Surrogate-model predictions

Q: What does ML-r2SCAN+rVV10 give for an orthorhombic PtGe2(101)/tetragonal BaHfN2(001) stack (remark: this method failed a lab check: work of separation)?
A: The work of separation is 0.98 J m-2.

Task: estimate the ML-r2SCAN+rVV10 result for a monoclinic Ni5Ge3(100)/trigonal TiTe2(0001) stack.
Answer: work of separation 1.26 J m-2

Task: estimate the ML-r2SCAN+rVV10 result for a cubic TbHg(110)/cubic NiMnSb(111) stack.
Answer: work of separation 2.61 J m-2

Task: estimate the ML-r2SCAN+rVV10 result for Pm-3m ZrRh3(100) on Fd-3m LiZn(100).
Answer: work of separation 3.31 J m-2

Q: What does ML-r2SCAN+rVV10 give for a columbite-type MgNb2O6(100)/orthorhombic BaSiN2(010) stack?
A: The work of separation is 1.31 J m-2.

Task: estimate the ML-r2SCAN+rVV10 result for a hexagonal Nb2AlC(10-10)/hexagonal Sc2O2S(0001) stack (remark: this method failed a lab check: work of separation).
Answer: work of separation 1.08 J m-2

Q: What does ML-r2SCAN+rVV10 give for Fm-3m DyH2(111) on 6H SiC(0001)B (remark: this method failed a lab check: work of separation)?
A: The work of separation is 3.32 J m-2.

Q: What does ML-r2SCAN+rVV10 give for a cubic Rb3AuO(110)/rhombohedral LaAlO3(11-20) stack?
A: The work of separation is 0.47 J m-2.

Q: What does ML-r2SCAN+rVV10 give for a Co2Si-type Ni2Ge(001)/tetragonal Sn(101) stack?
A: The work of separation is 2.98 J m-2.

Q: What does ML-r2SCAN+rVV10 give for an orthorhombic PdSi(011)/hexagonal Hf(10-11) stack?
A: The work of separation is 3.68 J m-2.

Task: estimate the ML-r2SCAN+rVV10 result for a MgCu2-type YPt2(110)/rhombohedral RbLaS2(10-14) stack (remark: this method failed a lab check: work of separation).
Answer: work of separation 1.26 J m-2

Task: estimate the ML-r2SCAN+rVV10 result for a body-centered cubic Nb(100)/CaCu5-type ThIr5(10-10) stack.
Answer: work of separation 5.73 J m-2

Q: What does ML-r2SCAN+rVV10 give for a cubic ScPd3(110)/orthorhombic Ti6Ge5(011) stack?
A: The work of separation is 3.75 J m-2.

Task: estimate the ML-r2SCAN+rVV10 result for a cubic SrTl(111)/orthorhombic RuP2(010) stack (remark: this method failed a lab check: work of separation).
Answer: work of separation 1.83 J m-2

Task: estimate the ML-r2SCAN+rVV10 result for a hexagonal La10Si8O3(10-10)/cubic K2Se(111) stack (remark: this method failed a lab check: work of separation).
Answer: work of separation 0.6 J m-2

Q: What does ML-r2SCAN+rVV10 give for a tetragonal ZrH2(101)/monoclinic TaSb2(10-1) stack?
A: The work of separation is 1.38 J m-2.

Task: estimate the ML-r2SCAN+rVV10 result for an orthorhombic TiGe2(010)/delafossite PtCoO2(0001) stack.
Answer: work of separation 5.24 J m-2

Task: estimate the ML-r2SCAN+rVV10 result for an orthorhombic Cr3C2(001)/NaCl-type ThP(100) stack.
Answer: work of separation 2.85 J m-2

Q: What does ML-r2SCAN+rVV10 give for Pm-3m NbO(100) on P4/mbm V3B2(100)?
A: The work of separation is 5.37 J m-2.

Q: What does ML-r2SCAN+rVV10 give for an orthorhombic Cu2SnTe3(010)/cubic BeS(110) stack (remark: this method failed a lab check: work of separation)?
A: The work of separation is 0.24 J m-2.

Q: What does ML-r2SCAN+rVV10 give for an orthorhombic LaLuO3(100)/tetragonal BaTiO3(110) stack?
A: The work of separation is 2.65 J m-2.

Q: What does ML-r2SCAN+rVV10 give for an orthorhombic CaAg(111)/orthorhombic PbCl2(101) stack (remark: this method failed a lab check: work of separation)?
A: The work of separation is 1.3 J m-2.

Task: estimate the ML-r2SCAN+rVV10 result for TiN(001) bonded to YB2(10−11) (aluminium diboride type) (remark: this method has passed no lab check, and failed one on pairs that react).
Answer: work of separation 2.04 J m-2

Q: What does ML-r2SCAN+rVV10 give for a rhombohedral IrF3(10-14)/monoclinic MgWO4(010) stack?
A: The work of separation is 1.72 J m-2.

Task: estimate the ML-r2SCAN+rVV10 result for Pnma PdSi(011) on Cmcm ScGe(111).
Answer: work of separation 2 J m-2

Q: What does ML-r2SCAN+rVV10 give for a cubic ThN(111)/tetragonal TiSb2(110) stack?
A: The work of separation is 2.41 J m-2.

Q: What does ML-r2SCAN+rVV10 give for a hexagonal SrIn2P2(0001)/cubic K2Se(111) stack?
A: The work of separation is 0.43 J m-2.

Task: estimate the ML-r2SCAN+rVV10 result for Mg(0001) bonded to SiC(11−20) (4H structure) (remark: this method failed its lab check).
Answer: work of separation 2.21 J m-2

Q: What does ML-r2SCAN+rVV10 give for Ni(001) bonded to PbF2(110) (fluorite type) (remark: this method failed a lab check: a work of adhesion's change between two substrates)?
A: The work of separation is 0.9 J m-2.

Task: estimate the ML-r2SCAN+rVV10 result for a trigonal Ti6O(10-10)/NaCl-type InTe(100) stack.
Answer: work of separation 2.41 J m-2

Q: What does ML-r2SCAN+rVV10 give for an orthorhombic Ni2Si(101)/B2 SmRh(111) stack?
A: The work of separation is 3.47 J m-2.

Q: What does ML-r2SCAN+rVV10 give for Fm-3m Au(100) on Fm-3m YSe(100)?
A: The work of separation is 2.34 J m-2.